These calculated values have been blurred a little, so none is exact

At the approximate HSE06 hybrid DFT level, the (Si_Al–B_Al) defect complex in w-AlN shows an association energy (B_Al^× + Si_Al^• + e⁻ ⇌ (B_Al–Si_Al)^×, isolated defects minus complex) of 0.97 eV.
According to approximate HSE06 hybrid DFT, V_Ga-mediated Mg_Ga diffusion in Ga2O3 (C2/m) (β-phase, -4 charge state) (remark: The guest and the vacancy have formal charges of one sign, so they may repel, and be kept together only by the definition) has a migration barrier height along [0 1 0] of 2.11 eV.
According to approximate r2SCAN meta-GGA, Hf hopping between interstitial positions in O2Ti (P4_2/mnm) (rutile, +4 charge state) (remark: In r2SCAN a form with the displaced host atom further from the guest, or the host further rearranged, lies up to 0.6 eV below the lowest compact form) has a migration barrier height along [0 0 1] of 2.24 eV.
According to approximate r2SCAN meta-GGA, Cu migration by the interstitial mechanism in SiGe (F-43m) (ordered zinc-blende, charge +1) (remark: The lowest form's or the saddle's largest moves, in the smaller cell and then in HSE06, add up to over 0.8 Å, so HSE06's value is less sure) has a three-dimensional migration energy of 0.02 eV.
According to approximate HSE06 hybrid DFT, the (V_N–Ti_Si) defect complex in beta-N4Si3 has an association energy (Ti_Si^× + V_N^× ⇌ (Ti_Si–V_N)^×, isolated defects minus complex) of 1.97 eV.
According to approximate HSE06 hybrid DFT, Hf on Al's site in theta-Al2O3 (C2/m) has an ε(−/0) − Ev of 5.6 eV.
At the approximate HSE06 hybrid DFT level, the (S_O–La_Hf) defect complex in monoclinic HfO2 (remark: the host may rearrange around La_Hf–S_O(+3); a level of La_Hf–S_O may be missing) shows an association energy (La_Hf′ + S_O^•••• ⇌ (La_Hf–S_O)^•••, isolated defects minus complex) of 1.89 eV.
According to approximate HSE06 hybrid DFT, the (N_O–N_O) defect complex in O4SiZr (I4_1/amd) has an ε(0/+) − Ev of 2.21 eV.
According to approximate HSE06 hybrid DFT, the (V_Mg–B_Mg) defect complex in B1 MgO has an ε(0/+) − Ev of 0.24 eV.
According to approximate HSE06 hybrid DFT, a vacancy of O next to interstitial H in cubic Y2O3 (Ia-3) (remark: the atom fills the vacancy) has an ε(−/+) − Ev of 5 eV.
At the approximate HSE06 hybrid DFT level, the (Sc_Hf–N_O) defect complex in HfO4Zr (Pc) (atomically ordered alloy) shows an association energy (N_O^•• + Sc_Hf′ ⇌ (N_O–Sc_Hf)^•, isolated defects minus complex) of 0.47 eV.
According to approximate HSE06 hybrid DFT, the (Y_Hf–F_O) defect complex in hafnon (HfO4Si) (remark: the host may rearrange around F_O–Y_Hf(-2); the host may rearrange around F_O(-1)) has an association energy (F_O′ + Y_Hf′ ⇌ (F_O–Y_Hf)′′, isolated defects minus complex) of -0.2 eV.